Surrogate-model predictions

With ML-estimated r2SCAN+rVV10, we obtain for P4/mmm Sr2Nb5O9(001) on C2/m BaBiO3(111) (remark: this method failed a lab check: work of separation) a work of separation of 2.57 J m⁻².
Calculations on Pm-3m ZrIr3(100) on Fd-3m SrPd2(100) with ML-estimated r2SCAN+rVV10 yield a work of separation of 3.53 J m⁻².
With ML-estimated r2SCAN+rVV10, we obtain for P63/mmc LiO(11-20) on Pnma LaCrO3(100) a work of separation of 2.08 J m⁻².
Calculations on orthorhombic TiSi(001) grown on β-DyH$_2$(111) with ML-estimated r2SCAN+rVV10 yield a work of separation of 2.21 J m⁻².
Calculations on tetragonal Ti$_5$Se$_4$(110) grown on orthorhombic SrGa$_2$Te$_4$(010) with ML-estimated r2SCAN+rVV10 (remark: this method failed a lab check: work of separation) yield a work of separation of 0.5 J m⁻².
With ML-estimated r2SCAN+rVV10, we obtain for monoclinic TiO(001) grown on hexagonal Re(0001) a work of separation of 3.09 J m⁻².
With ML-estimated r2SCAN+rVV10, we obtain for P63/mmc TiSe(10-10) on C2/m Pt3Si(110) a work of separation of 2.11 J m⁻².
Calculations on 4H SiC(0001)A grown on rhombohedral RbDyO$_2$(0001) with ML-estimated r2SCAN+rVV10 yield a work of separation of 0.45 J m⁻².